Formula	Symmetry	Case	Theory	Remark	Result
Ta4Tl3Ni3Pd5	R3	-	ML-r2SCAN	-	ρ(300 K) 90 μΩ·cm
Sc2Al3Cr2IrRh	P-6	neutral Cr vacancy, Cr-rich	ML-r2SCAN	-	formation enthalpy 1.0 eV
PuNp6N12	R-3	-	ML-HSE06	-	predicted band gap 0.8 eV
crystalline TiC/a-ZrO$_{2}$ gate stack	-	-	ML-r2SCAN	a learned potential made the glass	ideal work of separation with unrelaxed surfaces 1.8 J/m²
LaScGeCl2	P21/m	-	ML-r2SCAN	-	shear modulus 18 GPa
(100) tetragonal SrTi$_{2}$As$_{2}$O surface	P4/mmm	-	ML-r2SCAN	-	work function Φ 3.7 eV
hexagonal YbPdCu intermetallic	P$\bar{6}$2m	-	ML-r2SCAN	-	shear modulus 33 GPa
Cu3Mg2SbO6	C2/m	-	ML-r2SCAN+U	without LO-TO splitting	highest Γ-point phonon frequency 737 cm⁻¹
triclinic Ca$_{8}$Fe$_{4}$H$_{24}$Pd$_{3}$Ru	P$\bar{1}$	at 300 K	ML-r2SCAN	-	isotopically pure lattice thermal conductivity 4 W/m-K
Tm5MgZn3	P63/mcm	(10-11) surface	ML-r2SCAN	-	surface energy σ 1.3 J/m²
Zn$_{0.5625}$Mg$_{0.4375}$S$_{0.8125}$Te$_{0.1875}$/Sn heterostructure, coherently strained to (110)-oriented Ge	-	-	ML-HSE06+SOC	this method failed a lab check	CBO (Sn − Zn$_{0.5625}$Mg$_{0.4375}$S$_{0.8125}$Te$_{0.1875}$) -0.4 eV
Ca$_{5}$Si$_{3}$/AlGaSb$_{2}$ (110) interface	-	-	ML-r2SCAN	-	energy per unit interface area -0.4 J/m²
orthorhombic IrSn intermetallic	Pnma	(011) face	ML-RPBE	-	ΔE_H (RPBE) -0.5 eV
Ca3Ga4C6	P6/mmm	(21-30) surface	ML-r2SCAN+rVV10	-	work function Φ 3.1 eV
amorphous Hf52Si48 oxynitride with 22% N	-	-	ML-r2SCAN+rVV10	a learned potential made the glass	Young's modulus of elasticity 126 GPa
Ba2Sr(BO3)2	R-3m	(10-17) surface	ML-r2SCAN	-	surface energy σ 0.7 J/m²